Surrogate-model predictions

crystal, system, method, migration barrier [eV]
3C-silicon carbide, "migration of the Nb_{Si}–V_{Si} pair, charge state 0", ML-predicted HSE06, 4.9